Surrogate-model predictions

Formula & Symmetry & System & Functional & Remark & Result \\
\hline
4H-SiC & P63mc & Bi on C's site next to C on Si's site & ML-estimated HSE06 & shallow levels aren't counted & (0/1−) acceptor level above the valence band 2.51 eV \\
zircon-type ZrSiO$_4$ & - & V$_{O}$-mediated Te$_{O}$ diffusion, q=0 & ML-r²SCAN & - & migration barrier 4.28 eV \\
α-SnO & - & B$_{Sn}$–Si$_{Sn}$ pair & ML-estimated HSE06 & shallow levels aren't counted & (1+/0) donor level above the valence band 0.43 eV \\
ordered zinc-blende SiGe & - & interstitial Co (Co$_{i}$) diffusion, q=-1 & ML-estimated HSE06 & - & migration barrier 0.57 eV \\
α-quartz SiO$_2$ & P3$_2$21 & C$_{O}$–Y$_{Si}$ pair & ML-estimated HSE06 & - & binding energy of the complex ((C$_{O}$-Y$_{Si}$)$^{•••}$ formed from C$_{O}^{••}$ + Y$_{Si}^{•}$, isolated defects minus complex) 5.22 eV \\
monoclinic ZrO$_2$ & P2$_1$/c & Ga replacing O next to vanadium in an interstitial position & surrogate HSE06 & shallow levels aren't counted & (1+/0) donor level above the valence band 3.32 eV \\
ZB GaAs & - & Lu$_{Ga}$–N$_{i}$ pair & ML-estimated HSE06 & - & binding energy of the complex ((Lu$_{Ga}$-N$_{i}$)′ formed from Lu$_{Ga}^{×}$ + N$_{i}$′, isolated defects minus complex) 0.42 eV \\
molybdenite (MoS$_2$) & P6$_3$/mmc & Ti$_{Mo}$–Cl$_{i}$ pair & surrogate HSE06 & shallow levels aren't counted & (0/1−) acceptor level above the valence band 0.23 eV \\
HfO2 & Pca21 & Ba on Hf's site next to Te on O's site & ML-predicted HSE06 & - & binding energy of the complex ((Ba$_{Hf}$-Te$_{O}$)$^{••••}$ formed from Ba$_{Hf}^{×}$ + Te$_{O}^{••••}$, isolated defects minus complex) 3.27 eV \\
zinc-blende InP & F-43m & Ca$_{In}$–Zr$_{In}$ pair & ML-estimated HSE06 & - & binding energy of the complex ((Ca$_{In}$-Zr$_{In}$)$^{×}$ formed from Ca$_{In}$′ + Zr$_{In}^{•}$, isolated defects minus complex) 0.32 eV \\
diamond cubic Si & - & Mn$_{i}$–Si$_{i}$ pair & estimated HSE06 & - & binding energy of the complex (neutral pair from neutral constituents, isolated defects minus complex) 2.36 eV \\
zinc-blende CdTe & - & V$_{Te}$-mediated S$_{Te}$ diffusion, q=0 & ML-estimated HSE06 & - & migration barrier 1.66 eV \\
diamond-cubic Ge & - & B$_{Ge}$–N$_{i}$ pair & estimated HSE06 & - & binding energy of the complex (neutral pair from neutral constituents, isolated defects minus complex) 1.34 eV \\
zinc-blende GaP & - & W$_{Ga}$–V$_{Ga}$ pair & ML-HSE06 & shallow levels aren't counted & (1+/0) donor level above the valence band 0.37 eV \\
wurtzite GaN & P6$_3$mc & Se$_{N}$–V$_{N}$ pair & surrogate HSE06 & - & binding energy of the complex (Fermi energy at the conduction band edge, isolated defects minus complex) 1.22 eV \\
alpha-Al$_2$O$_3$ & R-3c & C$_{O}$–O$_{i}$ pair & surrogate HSE06 & - & binding energy of the complex ((C$_{O}$-O$_{i}$)$^{•••}$ formed from C$_{O}^{•••}$ + O$_{i}^{×}$, isolated defects minus complex) 3.62 eV \\
rhombohedral LaAlO3 & R-3c & In on La's site next to Y on La's site & ML-predicted HSE06 & shallow levels aren't counted & (1+/0) donor level below the conduction band 5.14 eV \\
cuprite Cu$_2$O & - & Ag replacing Cu next to vanadium in an interstitial position & ML-predicted HSE06 & - & binding energy of the complex (Fermi energy at mid-gap, isolated defects minus complex) 0.32 eV \\
fluorite CaF$_2$ & - & C$_{Ca}$–F$_{i}$ pair & ML-HSE06 & shallow levels aren't counted & (1+/1−) transition level below the conduction band 3.89 eV \\
BN & F-43m & O on N's site next to interstitial Be & estimated HSE06 & - & binding energy of the complex ((O$_{N}$-Be$_{i}$)$^{×}$ formed from O$_{N}^{×}$ + Be$_{i}^{×}$, isolated defects minus complex) 1.46 eV \\
A-La$_2$O$_3$ & - & Mg$_{La}$–V$_{O}$ pair & ML-HSE06 & - & binding energy of the complex ((Mg$_{La}$-V$_{O}$)$^{•}$ formed from Mg$_{La}$′ + V$_{O}^{••}$, isolated defects minus complex) 0.75 eV \\
HfZrO4 & Pc & Al on Zr's site next to Zn on Hf's site, an ordered alloy & ML-predicted HSE06 & shallow levels aren't counted & (0/1−) acceptor level above the valence band 0.99 eV \\
wurtzite BeO & P6$_3$mc & Sc$_{Be}$–Be$_{i}$ pair & ML-predicted HSE06 & - & binding energy of the complex (neutral pair from neutral constituents, isolated defects minus complex) 2.52 eV \\
beta-Ga$_2$O$_3$ & C2/m & Ag$_{Ga}$–Ca$_{Ga}$ pair & ML-HSE06 & shallow levels aren't counted & (1+/0) donor level above the valence band 0.59 eV \\
β-Si3N4 & P63/m & Mg on Si's site next to interstitial Be & surrogate HSE06 & - & binding energy of the complex (Fermi energy at the valence band edge, isolated defects minus complex) 1.69 eV \\
sphalerite (ZnS) & - & Cl$_{S}$–La$_{Zn}$ pair & ML-HSE06 & shallow levels aren't counted & (2+/0) transition level above the valence band 3.16 eV \\
tetragonal SrTiO$_3$ & I4/mcm & C$_{Sr}$–Sn$_{Sr}$ pair & estimated HSE06 & shallow levels aren't counted & (0/2−) transition level above the valence band 3.14 eV \\
cubic Y2O3 & Ia-3 & Cu on Y's site next to Si on Y's site & ML-estimated HSE06 & - & binding energy of the complex ((Cu$_{Y}$-Si$_{Y}$)$^{••}$ formed from Cu$_{Y}^{×}$ + Si$_{Y}^{••}$, isolated defects minus complex) 1.04 eV \\
zinc-blende ZnTe & - & V$_{Zn}$-mediated Sb$_{Zn}$ diffusion, q=-1 & surrogate HSE06 & - & migration barrier 1.51 eV \\
fcc Pt & - & V$_{Pt}$-mediated N$_{Pt}$ diffusion & surrogate r²SCAN & - & migration barrier 0.77 eV \\
ceria (CeO2) & Fm-3m & F on O's site next to La on Ce's site & ML-HSE06 & shallow levels aren't counted & (2+/1+) double donor level above the valence band 0.42 eV \\
MgO & Fm-3m & P on Mg's site next to interstitial K & surrogate HSE06 & - & binding energy of the complex (neutral pair from neutral constituents, isolated defects minus complex) 2.4 eV \\